Machine-learning estimates, not calculations

Formula & Functional & Remark & Work of separation [J m-2] \\
\hline
film of cubic TaIr3(111) on orthorhombic OsAs2(010) & surrogate r2SCAN+rVV10 & this method failed a lab check: work of separation & 3.3 \\
film of tetragonal AlInP2(100) [zincblende (110)] on antifluorite K2Te(111) & surrogate r2SCAN+rVV10 & - & 0.2 \\
film of SnSe(010) [Cmcm] on orthorhombic BaCu2Se2(100) & surrogate r2SCAN+rVV10 & - & 0.7 \\
Ga(010) on ZnO(11−20) (wurtzite structure) & surrogate r2SCAN+rVV10 & this method failed a lab check: a work of adhesion's change between two substrates & 1.4 \\
I4/mmm NbPd3(112) on R-3c RhF3(0001) & surrogate r2SCAN+rVV10 & this method failed a lab check: work of separation & 2.8 \\
film of hexagonal NiSb(10-10) on α-Ti3SiC2(0001) & surrogate r2SCAN+rVV10 & - & 3.1 \\
film of tetragonal Zr3Si(110) on CsCl-type NdHg(110) & surrogate r2SCAN+rVV10 & - & 2.5 \\
Fm-3m Pt(100) on I4/mcm Hf2Ge(211) & surrogate r2SCAN+rVV10 & - & 5.6 \\
film of fcc Rh(100) on fcc Ag(111) & surrogate r2SCAN+rVV10 & - & 3.2 \\
Cu(001) on YB-ended YB2(11−21) (aluminium diboride structure) & surrogate r2SCAN+rVV10 & this method has passed no lab check, and failed one on pairs that react & 2.8 \\
film of A15 Nb3Te(110) on cubic Tm2O3(110) & surrogate r2SCAN+rVV10 & this method failed a lab check: work of separation & 2.6 \\
film of hexagonal Hf5Si3(10-11) on PuBr3-type DyCl3(010) & surrogate r2SCAN+rVV10 & this method failed a lab check: work of separation & 1.3 \\
baddeleyite-structured ZrO2(001)–Ca(111) interface & surrogate r2SCAN+rVV10 & this method failed a lab check: a work of adhesion's change between two substrates & 1.7 \\
film of cubic LaMg2(100) on β-Mo2N(001) & surrogate r2SCAN+rVV10 & - & 2.7 \\
Na(110) on MoO3(100) (molybdite structure) & surrogate r2SCAN+rVV10 & this method failed a lab check: a work of adhesion's change between two substrates & 2.3 \\
film of cubic LiZn(100) on tetragonal W5Si3(100) & surrogate r2SCAN+rVV10 & - & 2.4 \\
film of C15 ZrW2(111) on C15 HfMo2(111) & surrogate r2SCAN+rVV10 & - & 7.1 \\
film of cubic LaS(100) on cubic AuZn(100) & surrogate r2SCAN+rVV10 & - & 1.7 \\
film of cubic Cs2SnCl6(100) on cubic YN(100) & surrogate r2SCAN+rVV10 & - & 0.2 \\
film of ε-Cu15Si4(110) on bcc Li(110) & surrogate r2SCAN+rVV10 & - & 2.1 \\
Fm-3m ThGe(100) on Im-3m Ir3Ge7(100) & surrogate r2SCAN+rVV10 & - & 2 \\
film of rock-salt ThP(100) on δ-NbN(100) & surrogate r2SCAN+rVV10 & - & 1.4 \\
P63/mcm Zr5Si3(10-10) on I-42d MgSiAs2(110) & surrogate r2SCAN+rVV10 & this method failed a lab check: work of separation & 2.5 \\
film of rhombohedral MoB2(10-14) on CsCl-type LiTl(110) & surrogate r2SCAN+rVV10 & - & 1.9 \\
P-6m2 TaN(11-20) on P-4m2 InGaP2(100) [zincblende (110)] & surrogate r2SCAN+rVV10 & this method failed a lab check: work of separation & 1.8 \\
film of bcc Ta(110) on tetragonal SrWO4(001) & surrogate r2SCAN+rVV10 & this method failed a lab check: work of separation & 1.8 \\
Fd-3m Pd13Te3(111) on Fd-3m LaRh2(111) & surrogate r2SCAN+rVV10 & - & 3.7 \\
film of pyroxene-type BiGaO3(100) on orthorhombic Ca2Si(001) & surrogate r2SCAN+rVV10 & - & 1.5 \\
P6/mmm LaZn5(10-10) on P-6m2 TaN(10-10) & surrogate r2SCAN+rVV10 & - & 2.2 \\
film of orthorhombic TlAgTe(001) on trigonal MgI2(0001) & surrogate r2SCAN+rVV10 & - & 0.2 \\
P4/nmm BiOBr(001) on Fm-3m RbH(100) & surrogate r2SCAN+rVV10 & - & 0.2 \\
Pnma NiGe(001) on Fm-3m Ca(100) & surrogate r2SCAN+rVV10 & - & 2.2 \\